Values estimated by a neural network for known or invented materials.

Compound, Symmetry, Theory, Stiffness coefficient c11 [GPa]
titanium indium antimonide Ti6InSb, "Pm-3, cubic", ML-r2SCAN meta-GGA, 199
bismuth gallium nitride Bi3GaN4, "Cm, monoclinic", ML-r2SCAN meta-GGA, 93
ScCuAs2, P4/nmm, ML-r2SCAN meta-GGA, 179
Nb-Ga-Al compound Nb6Ga5Al, "Pnma, orthorhombic", ML-r2SCAN meta-GGA, 246
Ni5P6SO24, "R3, rhombohedral", ML-r2SCAN+U, 184
Fe-Y-Zn-Mn compound Fe2Y4ZnMn, "P4/mmm, tetragonal", ML-r2SCAN meta-GGA, 105
In4SbTe2, "C2/m, monoclinic", ML-r2SCAN+rVV10, 52
lutetium iron carbide Lu2Fe2C3, "C2/m, monoclinic", ML-r2SCAN meta-GGA, 253
YCo3Si2, P6/mmm, ML-r2SCAN meta-GGA, 336
calcium scandium gallium arsenide CaSc2Ga4As2, "P63/mmc, hexagonal", ML-r2SCAN meta-GGA, 147
calcium gallium oxide Ca4Ga2O, "I4/mmm, tetragonal", ML-r2SCAN meta-GGA, 103
hafnium zirconium scandium silicide Hf4ZrScSi4, "I4/m, tetragonal", ML-r2SCAN meta-GGA, 263
ordered Mg0.2Hg0.8Te, "I-4m2, tetragonal", ML-r2SCAN+rVV10, 61
Sc-Ni-Zn compound Sc5NiZn4, "P4/mmm, tetragonal", ML-r2SCAN meta-GGA, 127
Sc4MgZn3, P4/mmm, ML-r2SCAN meta-GGA, 111
PbO(SeO3), "Ima2, orthorhombic", ML-r2SCAN meta-GGA, 82
ordered Ir3In0.5Al0.5, "P4/mmm, tetragonal", ML-r2SCAN meta-GGA, 387
W-Cr-Pt compound WCr2Pt3, "P4/mmm, tetragonal", ML-r2SCAN meta-GGA, 466
Tb4CBiS, "Cmcm, orthorhombic", ML-r2SCAN+rVV10, 158
In-Pd compound In6Pd, "P-1, triclinic", ML-r2SCAN meta-GGA, 71
tin cadmium oxide SnCd4O5, "P3m1, trigonal", ML-r2SCAN meta-GGA, 131
Sc2WO6, P-31m, ML-r2SCAN meta-GGA, 359
Rh-Zn-Ga compound Rh9Zn2Ga, "P4/mmm, tetragonal", ML-r2SCAN meta-GGA, 295
Ca-Zn-Al compound CaZnAl2, "Cmcm, orthorhombic", ML-r2SCAN meta-GGA, 112
MgClPtAg, "Pmmm, orthorhombic", ML-r2SCAN meta-GGA, 106
chromium gallium silicide CrGaSi, "P3212, trigonal", ML-r2SCAN meta-GGA, 259
LiPdF6, Cc, ML-r2SCAN meta-GGA, 61
Zr-Cu-Au-Al compound ZrCuAuAl, "P63mc, hexagonal", ML-r2SCAN meta-GGA, 230
Sr-Mg-Rh-Ga compound SrMg2Rh2Ga2, "R-3m, rhombohedral", ML-r2SCAN meta-GGA, 139
ordered Hf1.5Ti0.5Ru, "P4/mmm, tetragonal", ML-r2SCAN meta-GGA, 309
Zn-Ga-Cu-Ag compound Zn18Ga3Cu4Ag2, "C2/m, monoclinic", ML-r2SCAN meta-GGA, 152
Mn-In-Ga-Sn compound Mn4In2Ga3Sn3, "P21/m, monoclinic", ML-r2SCAN meta-GGA, 112